Neural-network predictions for known or invented materials (not calculations).

Q: What does ML-r2SCAN+rVV10 give for amorphous Si57Al28P15 oxide (remark: a learned potential made the glass)?
A: The density is 2.3 g cm⁻³.

Task: estimate the ML-r2SCAN+rVV10 result for Si14Te39Se47 glass (remark: a learned potential made the glass).
Answer: density 4.6 g cm⁻³

Q: What does ML-r2SCAN+rVV10 give for 58.8SiO2·23.5ZrO2·12.4Al2O3·5.3La2O3 glass (remark: a learned potential made the glass)?
A: The density is 3.5 g cm⁻³.

Q: What does ML-r2SCAN+rVV10 give for 33Al2O3·25.2Ta2O5·15.7La2O3·26.1HfO2 glass (remark: a learned potential made the glass)?
A: The density is 6.5 g cm⁻³.

Task: estimate the ML-r2SCAN+rVV10 result for amorphous Sb55Se45 (remark: a learned potential made the glass).
Answer: density 5.5 g cm⁻³

Q: What does ML-r²SCAN give for Ti64Zr27Lu9 glass (remark: a learned potential made the glass)?
A: The density is 5.9 g cm⁻³.

Q: What does ML-r²SCAN give for Ni72Zr15Te13 glass (remark: a learned potential made the glass)?
A: The density is 8.4 g cm⁻³.

Task: estimate the ML-r2SCAN+rVV10 result for amorphous N96Ge4 oxide (remark: a learned potential made the glass).
Answer: density 3.3 g cm⁻³

Task: estimate the ML-r2SCAN+rVV10 result for 35.1La2O3·64.9TiO2 glass (remark: a learned potential made the glass).
Answer: density 5.3 g cm⁻³

Q: What does ML-r2SCAN+rVV10 give for 63.9MgO·24.5Ta2O5·11.6P2O5 glass (remark: a learned potential made the glass)?
A: The density is 5.4 g cm⁻³.

Q: What does ML-r2SCAN+rVV10 give for amorphous In54Zn30Sr16 oxide (remark: a learned potential made the glass)?
A: The density is 6.1 g cm⁻³.

Q: What does ML-r²SCAN give for Fe56W10B34 glass (remark: a learned potential made the glass)?
A: The density is 8.9 g cm⁻³.

Q: What does ML-r2SCAN+rVV10 give for As11Sb50Te39 glass (remark: a learned potential made the glass)?
A: The density is 5.9 g cm⁻³.

Q: What does ML-r2SCAN+rVV10 give for Si8Se92 glass (remark: a learned potential made the glass)?
A: The density is 4.0 g cm⁻³.

Q: What does ML-r2SCAN+rVV10 give for 41.5Y2O3·21.1La2O3·37.4SiO2 glass (remark: a learned potential made the glass)?
A: The density is 5.0 g cm⁻³.

Task: estimate the ML-r²SCAN result for amorphous Ni46Pd54 (remark: a learned potential made the glass).
Answer: density 10.4 g cm⁻³

Task: estimate the ML-r²SCAN result for Ti80Sn11P9 glass (remark: a learned potential made the glass).
Answer: density 5.0 g cm⁻³

Task: estimate the ML-r2SCAN+rVV10 result for 34.4Nb2O5·25.6In2O3·40ZnO glass (remark: a learned potential made the glass).
Answer: density 5.6 g cm⁻³

Task: estimate the ML-r2SCAN+rVV10 result for amorphous Ta78Si12W10 oxide (remark: a learned potential made the glass).
Answer: density 6.6 g cm⁻³

Q: What does ML-r2SCAN+rVV10 give for Hf4As26Te41S29 glass (remark: a learned potential made the glass)?
A: The density is 4.7 g cm⁻³.

Q: What does ML-r2SCAN+rVV10 give for amorphous Hf51Zr26Ge23 oxide (remark: a learned potential made the glass)?
A: The density is 7.2 g cm⁻³.

Task: estimate the ML-r2SCAN+rVV10 result for Si6As27Te67 glass (remark: a learned potential made the glass).
Answer: density 5.3 g cm⁻³

Q: What does ML-r2SCAN+rVV10 give for 68.4HfO2·13.2Sc2O3·11.2Al2O3·7.2La2O3 glass (remark: a learned potential made the glass)?
A: The density is 7.2 g cm⁻³.

Q: What does ML-r2SCAN+rVV10 give for 39.5Al2O3·15.5Nb2O5·27.9HfO2·17.1TiO2 glass (remark: a learned potential made the glass)?
A: The density is 5.0 g cm⁻³.

Task: estimate the ML-r2SCAN+rVV10 result for La48Te52 glass (remark: a learned potential made the glass).
Answer: density 6.1 g cm⁻³

Q: What does ML-r2SCAN+rVV10 give for La0.54Hf0.35Zr0.11O0.692N0.692 glass (remark: a learned potential made the glass)?
A: The density is 7.2 g cm⁻³.

Task: estimate the ML-r2SCAN+rVV10 result for 69.5ZnO·19.8In2O3·10.8WO3 glass (remark: a learned potential made the glass).
Answer: density 6.4 g cm⁻³

Task: estimate the ML-r2SCAN+rVV10 result for 65.3Al2O3·34.7TiO2 glass (remark: a learned potential made the glass).
Answer: density 3.4 g cm⁻³

Task: estimate the ML-r2SCAN+rVV10 result for 27.3Ta2O5·48.5SiO2·24.2Al2O3 glass (remark: a learned potential made the glass).
Answer: density 4.6 g cm⁻³

Q: What does ML-r2SCAN+rVV10 give for 52Y2O3·48La2O3 glass (remark: a learned potential made the glass)?
A: The density is 5.6 g cm⁻³.

Q: What does ML-r²SCAN give for Ni74Zr14Si12 glass (remark: a learned potential made the glass)?
A: The density is 8.1 g cm⁻³.

Q: What does ML-r2SCAN+rVV10 give for Si0.76Ba0.14Al0.1O1.001N0.539 glass (remark: a learned potential made the glass)?
A: The density is 3.2 g cm⁻³.